Calculated results with some random noise added

Task: estimate the approximate HSE06 result for the C_O-Zr_Hf pair in ferroelectric orthorhombic HfO2.
Answer: thermodynamic charge transition level (+1/-2) from the valence band 2.51 eV

Task: estimate the approximate HSE06 result for Bi at a Si site beside Bi substituting for Si in silicon.
Answer: binding energy (Fermi level at the valence band's top) -1.05 eV

Q: What does approximate HSE06 give for an aluminum atom occupying a hafnium site paired with lanthanum on the zirconium site in Hf0.5Zr0.5O2 in hafnia's polar orthorhombic form, with Hf and Zr in alternate (001) planes (remark: Al_Hf–La_Zr(0) can rearrange into a lower defect; the host may rearrange around Al_Hf–La_Zr(0); Al_Hf–La_Zr can rearrange into a lower defect)?
A: The transition level below conduction band (0/-2) is 4.07 eV.

Q: What does approximate r2SCAN give for the interstitial P atom in the -1 charge state in Al2O3 (corundum)?
A: The hopping barrier for long-range diffusion (in all three dimensions) is 1.15 eV.